Estimates, from a fitted model

For each compound: ML-estimated fundamental band gap [eV]; ML-estimated heat of formation [eV/atom]; ML-estimated mean atomic volume [Å³]; ML-estimated highest optical phonon frequency [cm⁻¹]
Eu₂MnSi₁.₈Ge₀.₂S₆O is 2.53 -1.70 22.4 702
CePS is 0.73 -1.80 21.9 356
Be2B0.6Al0.4O3F is 8.69 -3.21 9.54 1429
ZrZnAg₂Se₄ is 1.57 -0.77 24.0 257
S₀.₁₂Se₂.₈₈Al₂ is 3.16 -1.17 24.7 453
SSe₅Sr₆ is 3.75 -2.36 29.8 191
Sr₂Ga₂S₃O₂ is 3.76 -2.10 20.4 707
TiTe₂WO₉ is 3.26 -1.92 13.68 961
Bi₂Te₀.₇₅S₂.₂₅ is 0.42 -0.28 27.7 240
MnIn₂SnS₅ is 1.38 -0.73 22.1 323
Rb9Bi13Se24 is 0.81 -0.69 31.9 158
As₂Se₀.₁₈O₂.₈₂ is 3.37 -1.28 16.16 801
Sr0.1Ca0.9Mg2N2 is 3.22 -0.99 13.40 542
KFe₁.₈₉Co₀.₁₁As₂ is 0.33 -0.36 20.3 305
Ba₃AlN₃ [Cmce] is 1.37 -0.94 21.5 700
Bi₃AlTeO₉ is 3.01 -1.63 13.50 811
Al2Zn4CdSe8 is 2.76 -0.92 23.8 374
SeSiB₆ [Cmce] is 2.85 -0.24 10.57 1011
Pb₀.₇₉Ge₀.₂₁Se is 0.31 -0.44 27.8 78.5
Ir₆In₃₂Se₂₁ is 0.92 -0.50 24.8 218
Mg₀.₈Zn₀.₂Fe₂O₄ is 2.00 -2.06 10.55 691
AgHg₂AlSe₄ is 0.97 -0.47 26.0 361
Ag₂ZnSn₀.₁Ge₀.₉S₄ is 2.44 -0.49 21.6 394
Sr₁₀Si₁₆(Au₂O₁₇)₃ is 3.09 -2.79 14.05 1078
ErGaO₃ is 4.89 -3.14 11.82 694
Li₀.₅Na₀.₅VO₄ is 2.52 -1.93 13.07 1038
Na2Ho6Nb6O25 is 4.29 -3.33 12.40 848
KO₂SeF is 4.39 -1.66 17.58 822
Zr₀.₉₇Ti₁.₀₃O₄ is 3.61 -3.49 11.17 800
CsLaGeSe4 is 2.54 -1.38 32.1 292
K₂Si₂Hg₃O₈ is 3.35 -1.86 15.46 970
Rb2Gd2GeS6 is 3.14 -1.71 26.8 407